Estimates for ideal, clean interfaces

NbN(100) [Fm-3m]/Fe(110) [Im-3m] | ML-estimated r2SCAN+rVV10 | ideal work of separation (W_sep) 2.89 J/m^2
Pmn21 AgCd2GaS4(010) on P42/mnm SnO2(110) | ML-estimated r2SCAN+rVV10 | ideal work of separation (W_sep) 1.14 J/m^2
LaCuO3(10-14) [R-3c]/MgAu(110) [Pm-3m] | ML-estimated r2SCAN+rVV10 | ideal work of separation (W_sep) 2.67 J/m^2
TiB2(10-11) [P6/mmm]/MoC(10-10) [P-6m2] | ML-estimated r2SCAN+rVV10 | ideal work of separation (W_sep) 4.48 J/m^2
Nb3Te(100) [Pm-3n]/CaHBr(001) [P4/nmm] | ML-estimated r2SCAN+rVV10 (remark: this method failed a lab check: work of separation) | ideal work of separation (W_sep) 0.44 J/m^2
YGe3(010) [Cmcm]/LaSn3(110) [Pm-3m] | ML-estimated r2SCAN+rVV10 | ideal work of separation (W_sep) 1.66 J/m^2
CuS(0001) [P63/mmc]/HfTe2(0001) [P-3m1] | ML-estimated r2SCAN+rVV10 | ideal work of separation (W_sep) 0.59 J/m^2
NiGe(101) [Pnma]/Bi(01-15) [R-3m] | ML-estimated r2SCAN+rVV10 | ideal work of separation (W_sep) 1.42 J/m^2
P-3m1 Ta2C(10-10) on Cmcm Zr3AlN(021) | ML-estimated r2SCAN+rVV10 | ideal work of separation (W_sep) 5.26 J/m^2
PrCd(111) [Pm-3m]/Sm(0001) [P63/mmc] | ML-estimated r2SCAN+rVV10 | ideal work of separation (W_sep) 1.94 J/m^2
P42/mnm CrO2(101) on Pnma Cr3C(001) | ML-estimated r2SCAN+rVV10 | ideal work of separation (W_sep) 4.29 J/m^2
Pnma MoO3(100) on F-43m SiGe(110) | ML-estimated r2SCAN+rVV10 | ideal work of separation (W_sep) 1.38 J/m^2
Cu(111) [Fm-3m]/CaMg2Sb2(0001) [P-3m1] | ML-estimated r2SCAN+rVV10 (remark: this method failed a lab check: work of separation) | ideal work of separation (W_sep) 1.45 J/m^2
Fm-3m NbC(100) on Pm-3m MgPd(110) | ML-estimated r2SCAN+rVV10 | ideal work of separation (W_sep) 1.85 J/m^2
Cu3Al(001) [Pmmn]/GaF3(01-12) [R-3c] | ML-estimated r2SCAN+rVV10 (remark: this method failed a lab check: work of separation) | ideal work of separation (W_sep) 0.63 J/m^2
Mg4Ta2O9(0001) [P-3c1]/SiO2(101) [I-42d] | ML-estimated r2SCAN+rVV10 | ideal work of separation (W_sep) 1.49 J/m^2
In(101) [I4/mmm]/InBi(102) [P4/nmm] | ML-estimated r2SCAN+rVV10 | ideal work of separation (W_sep) 0.65 J/m^2
TaAs(001) [I41md]/SnO2(100) [P42/mnm] | ML-estimated r2SCAN+rVV10 (remark: this method failed a lab check: work of separation) | ideal work of separation (W_sep) 4.2 J/m^2
P-6m2 ZrTe(10-10) on P-62m TaN(10-10) | ML-estimated r2SCAN+rVV10 | ideal work of separation (W_sep) 1.65 J/m^2
Ca2Ge(100) [Pnma]/SiC(110) [F-43m] | ML-estimated r2SCAN+rVV10 | ideal work of separation (W_sep) 1.56 J/m^2
R-3 Mo3Te4(10-11) on R-3m Sb2Te2Se(0001) | ML-estimated r2SCAN+rVV10 (remark: this method failed a lab check: work of separation) | ideal work of separation (W_sep) 0.28 J/m^2
Nb5Se4(100) [I4/m]/NbAu2(10-11) [P6/mmm] | ML-estimated r2SCAN+rVV10 | ideal work of separation (W_sep) 1.44 J/m^2
I41/amd Sn(101) on Fm-3m YH2(110) | ML-estimated r2SCAN+rVV10 | ideal work of separation (W_sep) 1.54 J/m^2
C2/m Ta2Te3(20-1) on Fm-3m SrF2(111) | ML-estimated r2SCAN+rVV10 (remark: this method failed a lab check: work of separation) | ideal work of separation (W_sep) 0.22 J/m^2
LiH(100) [Fm-3m]/BiOBr(001) [P4/nmm] | ML-estimated r2SCAN+rVV10 | ideal work of separation (W_sep) 0.35 J/m^2
MoGe2(001) [Pnma]/Ho(0001) [P63/mmc] | ML-estimated r2SCAN+rVV10 | ideal work of separation (W_sep) 3.7 J/m^2
NbRu(111) [P4/mmm]/Zr(0001) [P63/mmc] | ML-estimated r2SCAN+rVV10 | ideal work of separation (W_sep) 4.65 J/m^2
Fm-3m PtIn2(111) on R-3m YOF(01-12) | ML-estimated r2SCAN+rVV10 (remark: this method failed a lab check: work of separation) | ideal work of separation (W_sep) 0.63 J/m^2
Ir(001) deposited on AlF3(01−12) | ML-estimated r2SCAN+rVV10 (remark: this method failed a lab check: a work of adhesion's change between two substrates) | separation work 0.44 J/m^2
Pm-3m TiIr3(111) on C2/m Lu2Si2O7(110) | ML-estimated r2SCAN+rVV10 (remark: this method failed a lab check: work of separation) | ideal work of separation (W_sep) 1.38 J/m^2
Nb(110) [Im-3m]/Cu2CdGeTe4(110) [I-42m] | ML-estimated r2SCAN+rVV10 (remark: this method failed a lab check: work of separation) | ideal work of separation (W_sep) 2.64 J/m^2
GeS(001) [Pnma]/ZrS3(001) [P21/m] | ML-estimated r2SCAN+rVV10 | ideal work of separation (W_sep) 0.25 J/m^2